# Values estimated by a neural network for materials that may not exist (not simulated directly)

Formula & Space group & Functional & Result \\
\hline
La2Cu(SeO3)4 & P21/c, No. 14 & ML-r2SCAN+U & Curie Weiss temperature -4 K \\
plutonium scandium aluminum silicide (Pu2Sc6Al3Si9) & P4mm, No. 99 & ML-r2SCAN meta-GGA & absorption of a small sphere in water (400 to 700 nm) 13.1 μm²/μm³ \\
barium silver phosphide (Ba6AgP) & P-31c, No. 163 & ML-r2SCAN meta-GGA & net moment 0.107 μB per atom \\
InIClF & R3m, No. 160 & ML-r2SCAN+rVV10 & hole mass (in the ab plane) 1.12 m_e \\
V-Zr-Mn compound VZr3Mn8 & R3m, No. 160 & ML-r2SCAN meta-GGA & mean sound speed 3.71 km/s \\
C16H12CdN10S2 & P-1 & ML-r2SCAN + spin-orbit coupling & r2SCAN gap with the coupling 3.17 eV \\
Ba4Ho2In8Cu7Ge8 & P-42m, No. 111 & ML-r2SCAN meta-GGA & resistivity times mean free path along best axis 25.3 ×10⁻¹⁶ Ω m² \\
barium silver sulfide (Ba3Ag7S2) & R-3m, No. 166 & ML-r2SCAN meta-GGA & daylight through a 10 nm film 44.8 % \\